Estimates for ideal, clean interfaces

Cu(100) [Fm-3m] on a RbSmO2(0001) [R-3m] substrate / ML-r²SCAN+rVV10 (remark: this method failed a lab check: work of separation) / work of separation per unit area: 0.42 J m⁻²
Fm-3m Pd(111) on Pm-3m TmIn3(111) / ML-r²SCAN+rVV10 / work of separation per unit area: 3.46 J m⁻²
LiBr(100) [Fm-3m] on a FeAs2(101) [Pnnm] substrate / ML-r²SCAN+rVV10 / work of separation per unit area: 0.36 J m⁻²
SiO2(001) [I-42d] on a ThSiO4(110) [I4_1/amd] substrate / ML-r²SCAN+rVV10 / work of separation per unit area: 2.35 J m⁻²
P-3m1 Ta2C(0001) on P-3m1 Mg3Nb6O11(0001) / ML-r²SCAN+rVV10 (remark: this method failed a lab check: work of separation) / work of separation per unit area: 1.6 J m⁻²
TbMg(110) [Pm-3m] on a Fe3Al2Si4(021) [Cmcm] substrate / ML-r²SCAN+rVV10 / work of separation per unit area: 2.7 J m⁻²
Au(111) [Fm-3m] on a ZrTe(11-20) [P-6m2] substrate / ML-r²SCAN+rVV10 / work of separation per unit area: 1.84 J m⁻²
P-3m1 La2O3(0001) on Immm Sr2PdO3(001) / ML-r²SCAN+rVV10 / work of separation per unit area: 1.24 J m⁻²
Rh2P(111) [Fm-3m] on a CuSe2(010) [Pnnm] substrate / ML-r²SCAN+rVV10 / work of separation per unit area: 1.53 J m⁻²
Cmcm Pd3S(001) on Im-3m Ta(110) / ML-r²SCAN+rVV10 / work of separation per unit area: 4.25 J m⁻²
ZnGeAs2(110) [I-42d] on an AlP(110) [F-43m] substrate / ML-r²SCAN+rVV10 / work of separation per unit area: 1.94 J m⁻²
Zr5Te6(10-10) [P-3m1] on an Ir3Si4(100) [Pnma] substrate / ML-r²SCAN+rVV10 / work of separation per unit area: 1.81 J m⁻²
Fm-3m Cu(111) on Pa-3 PdSb2(110) / ML-r²SCAN+rVV10 / work of separation per unit area: 2.18 J m⁻²
Tl(0001) deposited on PdSi(011) / ML-r²SCAN+rVV10 (remark: this method has passed no lab check, and failed one on pairs that react) / interface separation energy: 1.4 J m⁻²
PtGe2(110) [Pnnm] on a MgSiAs2(001) [I-42d] substrate / ML-r²SCAN+rVV10 (remark: this method failed a lab check: work of separation) / work of separation per unit area: 1.24 J m⁻²
PdHg(110) [P4/mmm] on a RbSmSe2(10-14) [R-3m] substrate / ML-r²SCAN+rVV10 (remark: this method failed a lab check: work of separation) / work of separation per unit area: 0.7 J m⁻²